## Pnma LaYO3(001) on I4/mmm Bi2O2Se(103)
ML-r2SCAN+rVV10 with HSE06 band edges results
valence band offset ΔE$_v$ (positive if lower in Bi$_2$O$_2$Se): -1.42 eV

## TiS$_2$ (0001)/Si$_2$N$_2$O (110) heterointerface
ML-r2SCAN+rVV10 with HSE06 band edges results
valence band offset ΔE$_v$ (positive if lower in Si$_2$N$_2$O): 1.12 eV

## Mg$_3$Sb$_2$ (0001)/SrTiO$_3$ (110) heterointerface
ML-r2SCAN+rVV10 with HSE06 band edges results
valence band offset ΔE$_v$ (positive if lower in SrTiO$_3$): 3.29 eV

## R-3m RbErS2(10-14) on Pnnm PtO2(100)
ML-r2SCAN+rVV10 with HSE06 band edges results
remark: 4f levels left out
valence band offset ΔE$_v$ (positive if lower in PtO$_2$): 0.23 eV

## AlInAs$_2$ (100) [zincblende (110)]/CuInS$_2$ (110) heterointerface
ML-r2SCAN+rVV10 with HSE06 band edges results
valence band offset ΔE$_v$ (positive if lower in CuInS$_2$): 0.39 eV

## MnSe (100)/cubic BN (110) heterointerface
ML-r2SCAN+rVV10 with HSE06 band edges results
valence band offset ΔE$_v$ (positive if lower in BN): 2.81 eV

## MgGeAs$_2$ (001)/trigonal SiO$_2$ (10$\bar{1}$0) heterointerface
ML-r2SCAN+rVV10 with HSE06 band edges results
valence band offset ΔE$_v$ (positive if lower in SiO$_2$): 4.00 eV

## BeO (0001)A/WO$_2$ (0001) [P6$_3$/mmc] heterointerface
ML-r2SCAN+rVV10 with HSE06 band edges results
valence band offset ΔE$_v$ (positive if lower in WO$_2$): -1.97 eV